* Pb(111) on CdF2(111) (fluorite structure): ML-r²SCAN+rVV10 with HSE06 band edges n-type Schottky barrier 0.22 eV
* amorphous HfNbYZrO$_x$ (Hf:Nb:Y:Zr = 65:18:11:6): ML-r²SCAN (remark: a learned potential made the glass) ε(0) 20.5
* amorphous Sb96La4 oxynitride with 20% N: an ML model of a learned potential dens. 5.09 g/cm³
* Hf$_2$InSc$_2$W (P4/mmm, no. 123): ML-GGA-PBEsol compression modulus 100 GPa
* B$_8$Ni$_5$ScV$_{12}$ (R-3m, no. 166): ML-r²SCAN compression modulus 228 GPa
* RbS$_2$Sm (C2/c, no. 15), (101) surface plane: ML-r²SCAN ΔE_F* (r2SCAN) 0.05 eV
* In$_2$S$_3$Sn (P-1, no. 2), (01-1) surface plane, from the bulk band edges: ML-HSE06 ionization potential (IP) 4.90 eV
* orthorhombic CsO (011) deposited on pyrochlore Ca$_2$Nb$_2$O$_7$ (110): ML-r²SCAN+rVV10 (remark: this method failed a lab check) separation work 0.68 J/m^2
* TaB$_2$ on AlN (10-10): ML-r²SCAN with HSE06 band edges (remark: this method failed a lab check) n-type Schottky barrier 2.45 eV
* La3O4Br (Cmcm), N on O's site: ML-r²SCAN with HSE06 band edges (remark: further charges may be stable) acceptor ionization energy (0/-) 2.24 eV
* InAs/In0.625Al0.375As on InP(001): ML-HSE06+SOC (remark: this method failed a lab check) band offset CBM(In$_{0.625}$Al$_{0.375}$As) − CBM(InAs) 0.53 eV
* NiTe$_2$ contact to ML PtTe$_2$: ML-r²SCAN+rVV10 with HSE06 band edges (remark: this method failed a lab check) n-type Schottky barrier 0.63 eV